| compound | symmetry | functional | R_min at the reflectivity dip [%] |
|---|---|---|---|
| cubic Ru4YP12 | Im-3, No. 204 | ML-r2SCAN | 41.3 |
| Sc5ZrN6 | C2/m | ML-r2SCAN | 3.7 |
| monoclinic CuY2Se4 | P2_1/m, No. 11 | ML-r2SCAN | 23.5 |
| orthorhombic PtCaY3 | Ima2, No. 46 | ML-r2SCAN | 45.3 |
| monoclinic Ba3Zn6Ga3B6Pd5 | Pm, No. 6 | ML-r2SCAN | 48.2 |
| cubic Ti12Pd4Sr | Im-3, No. 204 | ML-r2SCAN | 47.5 |
| Zr12Sc8Cu5Ni4Ir6 | P4mm | ML-r2SCAN | 46.2 |
| rhombohedral Ga8Ag6Mg | R-3, No. 148 | ML-r2SCAN | 71.2 |
| hexagonal Ag5Se | P-62m, No. 189 | ML-r2SCAN | 44.1 |
| Ti5RuCu4 | P4/mmm | ML-r2SCAN | 42.9 |
| SrRhGa | P213 | ML-r2SCAN | 47.7 |
| cubic GaAl4La | F-43m, No. 216 | ML-r2SCAN | 69.2 |
| PtSc6Se3S2 | C2/m | ML-r2SCAN | 17.8 |
| hexagonal Nb3Te4 | P6_3/m, No. 176 | ML-r2SCAN+rVV10 | 36.8 |
| tetragonal Zn2AuCa2 | I4mm, No. 107 | ML-r2SCAN | 60.4 |
| orthorhombic Al6Be3Ti2Mg3 | Pnma, No. 62 | ML-r2SCAN | 56.5 |
| tetragonal ZnRhY6 | I4/mmm, No. 139 | ML-r2SCAN | 41.1 |
| tetragonal Fe3Nb2Y | P4/mmm, No. 123 | ML-r2SCAN | 51.1 |
| Ba2Au2Na | P4/mbm | ML-r2SCAN | 27.3 |
| monoclinic SnYTe3 | C2/m, No. 12 | ML-r2SCAN+rVV10 | 39.7 |
| tetragonal NiCaC | P4_2/mmc, No. 131 | ML-r2SCAN | 39.4 |
| orthorhombic GaAuCu | Pnma, No. 62 | ML-r2SCAN | 57.2 |
| monoclinic Al2Ba2Ge2P | C2/m, No. 12 | ML-r2SCAN | 36.4 |
| monoclinic Zn2CuY2 | C2/m, No. 12 | ML-r2SCAN | 38.9 |